Surrogate-model predictions

Calculations on interstitial Mn diffusion in tetragonal OSn (charge state +1) with surrogate DFT (r2SCAN) yield a migration barrier of 0.68 eV. With ML-predicted DFT (r2SCAN), we obtain for Ni migration by the vacancy mechanism in BAs (F-43m) (zinc-blende, on B's site, paired with a vacancy of B, charge +2) a migration barrier of 3.57 eV. With ML-estimated hybrid DFT (HSE06), we obtain for vacancy-mediated Cl diffusion on the F sublattice in fluorite-type CaF$_2$ (charge state -1) a migration barrier of 2.92 eV. Calculations on Ni migration by the vacancy mechanism in SiC (P63mc) (4H, on Si's site, paired with a vacancy of Si, charge +2) with ML-predicted DFT (r2SCAN) yield a migration barrier of 4.47 eV. With surrogate DFT (r2SCAN), we obtain for interstitial Cu diffusion in garnet Al$_5$O$_{12}$Y$_3$ (charge state 0) a migration barrier of 0.32 eV. With ML-estimated DFT (r2SCAN), we obtain for interstitial B diffusion in zinc blende TeZn (charge state +3) a migration barrier of 0.95 eV. With surrogate DFT (r2SCAN), we obtain for interstitial W diffusion in bixbyite O$_3$Y$_2$ (charge state +1) a migration barrier of 1.89 eV. Calculations on interstitial N diffusion in rutile GeO$_2$ (charge state -3) with ML-predicted hybrid DFT (HSE06) yield a migration barrier of 1.81 eV. Calculations on interstitial Co diffusion in zinc blende BN (charge state 0) with ML-predicted DFT (r2SCAN) yield a migration barrier of 0.88 eV. Calculations on interstitial Hf diffusion in wurtzite AlN (charge state +4) with ML-predicted DFT (r2SCAN) yield a migration barrier of 1.86 eV. Calculations on vacancy-mediated Br diffusion on the O sublattice in polar orthorhombic HfO$_2$ (charge state +1) with ML-estimated DFT (r2SCAN) yield a migration barrier of 2.77 eV. Calculations on interstitial F diffusion in ordered zinc blende As$_2$GaIn (charge state +1) with ML-estimated DFT (r2SCAN) yield a migration barrier of 1.05 eV. With ML-predicted DFT (r2SCAN), we obtain for Zr migration by the interstitial mechanism in C (Fd-3m) (diamond-cubic, charge +1) a migration barrier of 2.44 eV. With surrogate hybrid DFT (HSE06), we obtain for interstitial As diffusion in zircon-type HfO$_4$Si (charge state +5) a migration barrier of 1.49 eV. Calculations on interstitial Co diffusion in zinc blende SZn (charge state 0) with surrogate DFT (r2SCAN) yield a migration barrier of 0.4 eV. With ML-DFT (r2SCAN), we obtain for interstitial Mg diffusion in monoclinic O$_2$Zr (charge state 0) a migration barrier of 2.17 eV.